Estimated by a model fitted to DFT

Calculations on P-62m NaO (10-10) with a P-43m Cu3NbS4 (110) overlayer with ML-estimated r²SCAN+rVV10 yield an ideal work of separation of 0.9 J/m2.
Calculations on Pm-3m TbMg (100) with a Fm-3m Ag (100) overlayer with ML-estimated r²SCAN+rVV10 yield an ideal work of separation of 2.33 J/m2.
With ML-estimated r²SCAN+rVV10, we obtain for P63/mmc Tl (0001) with a C2/m Ni3Sn4 (100) overlayer an ideal work of separation of 1.8 J/m2.
Calculations on R-3m Sr3V2O8 (01-12) with a Pm-3m NdCd (110) overlayer with ML-estimated r²SCAN+rVV10 (remark: this method failed a lab check: work of separation) yield an ideal work of separation of 1.54 J/m2.
Calculations on Immm K2PtS2 (011) with a Pm-3m LaMg (100) overlayer with ML-estimated r²SCAN+rVV10 (remark: this method failed a lab check: work of separation) yield an ideal work of separation of 0.73 J/m2.
Calculations on Cmcm Al2TiO5 (010) with a Cmcm ScGe (010) overlayer with ML-estimated r²SCAN+rVV10 (remark: this method failed a lab check: work of separation) yield an ideal work of separation of 1.35 J/m2.
With ML-estimated r²SCAN+rVV10, we obtain for Pnma PtSi(011) on P63/mmc Zr3Al3C5(0001) an ideal work of separation of 2.84 J/m2.
With ML-estimated r²SCAN+rVV10, we obtain for P63/mmc Hf (10-10) with a P63/mmc Mg (10-10) overlayer an ideal work of separation of 2.75 J/m2.
Calculations on Fm-3m KCl (100) with an I4/mmm Ba2PbO4 (001) overlayer with ML-estimated r²SCAN+rVV10 yield an ideal work of separation of 0.77 J/m2.
With ML-estimated r²SCAN+rVV10, we obtain for Fd-3m NdPt2 (110) with a P63/mcm Ti5Si3 (10-11) overlayer an ideal work of separation of 3.86 J/m2.
With ML-estimated r²SCAN+rVV10, we obtain for P42/mnm FeGa3 (001) with a Fm-3m Ir (100) overlayer (remark: this method failed a lab check: work of separation) an ideal work of separation of 4.51 J/m2.
Calculations on Pnma Cr3C2(001) on Pca21 CoAsS(010) with ML-estimated r²SCAN+rVV10 (remark: this method failed a lab check: work of separation) yield an ideal work of separation of 2.98 J/m2.
With ML-estimated r²SCAN+rVV10, we obtain for F-43m InSb (100) with a Fm-3m VN (100) overlayer (remark: this method failed a lab check: work of separation) an ideal work of separation of 0.76 J/m2.
Calculations on P-3m1 Co2AlSi2(0001) on I4/m Hf5Te4(110) with ML-estimated r²SCAN+rVV10 yield an ideal work of separation of 1.47 J/m2.
Calculations on R-3m KPrO2 (0001) with a P42/mnm MgF2 (110) overlayer with ML-estimated r²SCAN+rVV10 yield an ideal work of separation of 0.34 J/m2.
Calculations on Pnma ScAlO3 (100) with an I4/mcm Nb5Ge3 (110) overlayer with ML-estimated r²SCAN+rVV10 (remark: this method failed a lab check: work of separation) yield an ideal work of separation of 1.8 J/m2.